Neural-network predictions for known or invented materials (not simulated directly)

With ML-r2SCAN+rVV10 with HSE06 band edges, we obtain for the dicalcium aluminate (010)/lanthanum zirconate (110) interface a valence-band offset (Ca2Al2O5 minus La2Zr2O7) of 0.23 eV. With ML-r2SCAN+rVV10, we obtain for Pm-3m SrZrO3(110) on Fm-3m ThGe(100) (remark: this method failed a lab check) an ideal work of separation (W_sep) of 1.43 J m⁻².